Estimated by a model fitted to DFT

rutile (TiO2), Ga_Ti-La_Ti complex
functional: ML-estimated HSE06
remark: shallow levels aren't counted
position of the 0/-1 level above the VBM: 0.71 eV

monoclinic ZrO2, substitutional P on the Zr site directly beside K substituting for Zr
functional: surrogate HSE06
remark: shallow levels aren't counted
0/-2 thermodynamic level (from VBM): 1.81 eV

alpha-quartz SiO2 (P3221), K_i defect directly beside one Cu atom in an interstitial position
functional: surrogate HSE06
remark: shallow levels aren't counted
0/-2 level relative to the VBM: 7.54 eV

zinc-blende CdTe (F-43m), Si on Cd's site next to interstitial H
functional: ML-HSE06
remark: shallow levels aren't counted
+3/+1 level relative to the VBM: 0.48 eV

β-Ga2O3, Mo on Ga's site next to Zn on Ga's site
functional: surrogate HSE06
remark: shallow levels aren't counted
0/-1 ionization level above the VBM: 3.6 eV

InGaZnO4 (P2/m), Fe on Ga's site next to Nb on Ga's site, an ordered alloy
functional: surrogate HSE06
remark: shallow levels aren't counted
thermodynamic +2/+1 level above the valence band: 1.89 eV

cubic Y2O3 (Ia-3), Si occupying one O site as a nearest neighbour of C at an interstitial site
functional: ML-predicted HSE06
remark: shallow levels aren't counted
ε(-1/-2) above the valence band maximum: 4.25 eV

polar orthorhombic HfO2, La_Hf-Mo_Hf pair
functional: surrogate HSE06
remark: shallow levels aren't counted
energy of the -3/-4 transition above the valence band top: 5.34 eV

alpha-Al2O3 (R-3c), C in place of one Al atom paired with Mn on the Al site
functional: surrogate HSE06
remark: shallow levels aren't counted
transition level above valence band (-4/-5): 7.06 eV

hafnon, HfSiO4, tantalum at a silicon site paired with zinc replacing a hafnium atom
functional: ML-HSE06
remark: shallow levels aren't counted
0/-1 level relative to the VBM: 0.92 eV

zinc-blende ZnS (F-43m), complex of carbon on the sulfur site and a hydrogen atom at an interstitial site
functional: surrogate HSE06
remark: shallow levels aren't counted
transition level above valence band (0/-1): 0.81 eV

quartz-type GeO2, nearest-neighbour pair of interstitial Cu and a single N interstitial
functional: ML-predicted HSE06
remark: shallow levels aren't counted
transition level above valence band (0/-1): 4.36 eV

2H-MoS2, Mg_Mo-O_i pair
functional: ML-predicted HSE06
remark: shallow levels aren't counted
0/-1 level relative to the VBM: 0.54 eV

wurtzite AlN, nearest-neighbor pair of a Be_i interstitial and substitutional Ga on the Al sublattice
functional: ML-predicted HSE06
remark: shallow levels aren't counted
ε(+2/0) − E_V: 3.79 eV

cubic BN, complex of one C atom in place of a host B atom and Sn on the B sublattice at nearest-neighbour separation
functional: ML-estimated HSE06
remark: shallow levels aren't counted
0/-2 ionization level above the VBM: 5.53 eV

β-Si3N4, nearest-neighbor pair of a Li interstitial and a C atom occupying a Si site
functional: ML-predicted HSE06
remark: shallow levels aren't counted
transition level above valence band (0/-1): 3.17 eV